Surrogate-model predictions (not calculations):

When Cu3OSe4 (space group I-42m) is calculated with ML-r2SCAN+rVV10, the K0 is 76 GPa.

We ran ML-HSE on a N_{Al} center in chalcopyrite Ga0.5Al0.5N (remark: further charges may be stable) and found that its (-/0) thermodynamic transition level above the valence band edge is 2.7 eV.

When Al–Si–Sr–O–N glass (25.2 at.% Al, 10.3 at.% Si, 7.3 at.% Sr, 40.7 at.% O and 16.6 at.% N) is calculated with ML-r²SCAN (remark: a learned potential made the glass), the predicted band gap Eg including band-tail states is 3.2 eV.

When the (101) surface plane of ordered Rb2Sb0.5As2P0.5Pt4 (space group Fmmm) is calculated with ML-RPBE, the CO adsorption energy using the revised PBE functional of Hammer, Hansen and Nørskov is -1.1 eV.

When a N_{O} center in SrGa2Ge2O8 (space group P2_1/c) is calculated with ML-DD-RSH-CAM (remark: further charges may be stable), the (-/0) thermodynamic transition level above the valence band edge is 5.2 eV.

We ran ML-DD-RSH-CAM on Al on Ge's site in Ag8GeS6 (space group Pna21) (remark: further charges may be stable) and found that its (-/0) thermodynamic transition level above the valence band edge is 0.1 eV.

When Rb2GeBr4 (space group Fdd2) is calculated with ML-r2SCAN+rVV10, the electron effective mass is 1.2 m0.

When the (110) surface plane of intermetallic Tb5Mg24 (space group I-43m) is calculated with ML-r²SCAN, the work function is 3.5 eV.